ML-r2SCAN predicts that N3 W1 Y1 (C2/c, No. 15) has a mean electron mass of 1.77 electron masses.

ML-r2SCAN+rVV10 predicts that single-layer tin disulfide contacted by zinc(0001) has a unrelaxed work of separation of 0.52 J/m².

ML-DD-RSH-CAM gives Si-site Sc in S1 Si1 (C2/c, No. 15) (remark: further charges may be stable) a transition level above valence band (0/-1) of 0.90 eV.

ML-r2SCAN predicts that Ba21 In4 Sn8 Sr3 (Fmm2, No. 42) has an energy of formation of -0.61 eV per atom.

ML-r2SCAN gives As4 Ti5 (I4/m, No. 87) a resistivity at 300 K of 83 μΩ cm.

ML-r2SCAN predicts that As2 Sb2 Sc5(101) (Cmmm, No. 65) has a surface energy of 0.80 J/m².

ML-r2SCAN with HSE06 band edges predicts that LaPb₃ on top of AlGaSb₂(001) (remark: this method failed a lab check) has an electron barrier of 0.20 eV.

ML-r2SCAN gives a dilute Fe solute in Hf (P63/mmc) a heat of solution from its element of 1.12 eV.

ML-r2SCAN gives Pd3 Te2 (P4̄2₁m, No. 113) a shear modulus of 24.8 GPa.

an ML model of the study of adsorption in HSE06 (starting from r2SCAN+rVV10's structures) gives the (101) surface of LaAl(BO3)2 (C2/c) an adsorption energy of CO by HSE06 of -0.21 eV.

ML-r2SCAN predicts that NbRuRhCu (Pmmm) has an energy of formation of -0.27 eV per atom.

ML-HSE06 predicts that F2 Ga1 K1 O1 (Pbcm, No. 57) has an estimated band gap of 5.24 eV.

an ML model of a dielectric-dependent hybrid + spin-orbit coupling gives the β-Al₁.₅In₀.₂₅Ga₀.₂₅O₃/β-Al₀.₅In₀.₂₅Ga₁.₂₅O₃ interface, strained to β-Ga₂O₃ (001) (remark: this method failed a lab check) an electron barrier from the first layer into the second of -0.67 eV.

ML-HSE06 + spin-orbit coupling gives the In₀.₀₆₂₅Ga₀.₉₃₇₅As₀.₆₂₅P₀.₃₇₅/Al₀.₂₅Ga₀.₇₅As₀.₇₅Sb₀.₂₅ interface, strained to Al₀.₃₁₂₅Ga₀.₆₈₇₅As (001) (remark: this method failed a lab check) an electron barrier from the first layer into the second of 0.12 eV.

an ML model of a dielectric-dependent hybrid + spin-orbit coupling gives the lead metastannate/calcium hafnate interface, strained to AgNbO₃ (001) (remark: this method failed a lab check) a hole barrier from the first layer into the second of 0.81 eV.

ML-r2SCAN predicts that amorphous silicon potassium strontium oxide (K/(Si+K+Sr) = 0.34, Sr/(Si+K+Sr) = 0.23) (remark: a learned potential made the glass) has a static dielectric constant of 8.0.

ML-r2SCAN with HSE06 band edges predicts that a Se substitutional in silicon (Cmcm, No. 63) (remark: further charges may be stable) has a transition level above valence band (0/-1) of 1.13 eV.

ML-r2SCAN+rVV10 predicts that amorphous zinc aluminum silicon oxide (Al/(Zn+Al+Si) = 0.34, Si/(Zn+Al+Si) = 0.08) (remark: a learned potential made the glass) has a Young's modulus of 101 GPa.

ML-r2SCAN+rVV10 with HSE06 band edges gives P-6m2 GaSe(0001) on Pm-3m SrZrO3(110) a valence offset (film less substrate) of 1.50 eV.

ML-r2SCAN+rVV10 predicts that Ba1 S1 Se2 Zr1 (P1̄, No. 2) (remark: without LO-TO splitting) has a top optical phonon of 356 cm⁻¹.

ML-HSE06 gives Al4 La4 O15 Si1 Sr1 (Cmmm, No. 65) an electronic permittivity of 3.97.

ML-r2SCAN+rVV10 gives Tm2Mg2Zn3Ga2Ni (Fm-3m) a bulk modulus of 83 GPa.

an ML model of the study of adsorption in HSE06 (starting from r2SCAN's structures) gives Er1 Hf7 La3 N7(104̄) (P2₁/m, No. 11) an adsorption energy of N by HSE06 of -3.04 eV.

ML-r2SCAN+rVV10 gives P63/mmc MoSe2(0001) on P21/m Y2S3(10-1) (remark: this method failed a lab check) a work of separation of 0.33 J/m².

ML-r2SCAN predicts that Cr1 O16 Rh3 Sr8 (I4̄2m, No. 121) has a bulk modulus of 137 GPa.

ML-r2SCAN predicts that a film of Hf₃Ru on hafnium oxide, with 4.5 interfacial O atoms per nm² (remark: a learned potential made the glass) has a unrelaxed work of separation of 3.79 J/m².

ML-r2SCAN predicts that Sn6Ge4Au5 (P4mm) (remark: without LO-TO splitting) has a top optical phonon of 189 cm⁻¹.

ML-r2SCAN+rVV10 predicts that a two-layer FeAsSe₄ slab (remark: this method failed a lab check) has a work of separation of 0.285 J/m².

ML-r2SCAN+rVV10 gives cubic strontium fluoride (111) on top of rhombohedral cesium dichloroiodide (112̄0) (remark: this method failed a lab check) a work of separation of 0.25 J/m².

ML-r2SCAN gives Ca1 Ga3 Ni2 Rh2 Sr8 (P6/mmm, No. 191) an estimated band gap of 0.00 eV.

ML-r2SCAN with HSE06 band edges gives O-site Sb in Ge1 Hf3 O8 (P4̄3m, No. 215) (in the growth that favours it most) (remark: further charges may be stable) a formation energy with Fermi level in mid gap of 6.39 eV.

ML-r2SCAN+rVV10 with HSE06 band edges predicts that single-layer tin monoxide contacted by platinum(110) (remark: this method failed a lab check) has an electron barrier of 2.16 eV.